Ba3 Ga3 La1 (space group Pbcn)
functional: ML-r2SCAN meta-GGA
R(550 nm): 52.2 %

Ge6 La1 Rh4 (space group I-42m)
functional: ML-r2SCAN meta-GGA
interband part of Im ε(ω) at a photon energy of 0.75 eV: 19.3

O12 Pa1 Rb2 W3 (space group R-3m)
functional: ML-r2SCAN meta-GGA
interband part of Im ε(ω) at a photon energy of 3 eV: 0.505

Ni14 Ru1 Ta1 (space group P4/mmm)
functional: ML-r2SCAN meta-GGA
spin polarization at the Fermi level: -72 %

As9 P2 Sc6 Se9 (space group R3)
functional: ML-r2SCAN meta-GGA
optical absorption per unit volume of a small spherical particle in water between 400 and 700 nm: 7.66 μm²/μm³

Ba1 O6 Ru1 Te1 (space group P312)
functional: ML-r2SCAN and HSE06
magnitude of the hydrostatic piezoelectric coefficient dh: 0.00 pC/N

Ag1 C4 N3 (space group Ima2)
functional: ML-r2SCAN+rVV10 shifted to the HSE06 gap
refractive index in the long-wavelength limit: 1.87

Cl1 F16 I7 Pb8 Tl8 (space group P-1)
functional: ML-r2SCAN shifted to the HSE06 gap + spin-orbit coupling
refractive index in the long-wavelength limit: 2.26

As1 In1 O4 (space group P2/c)
functional: ML-r2SCAN meta-GGA
cohesive energy per atom with spin-orbit coupling (SOC): 4.31 eV per atom

Rh4 Ti2 Zn1 Zr1 (space group P4/mmm)
functional: ML-r2SCAN meta-GGA
unscreened Drude plasma energy: 3.94 eV

As1 S2 Sc1 Se2 (space group P-1)
functional: ML-r2SCAN+rVV10
upper limit of the phonon spectrum: 424 cm^-1

Ge3 In3 La1 (space group R-3)
functional: ML-r2SCAN+rVV10
net spin moment: 0.000 μB/atom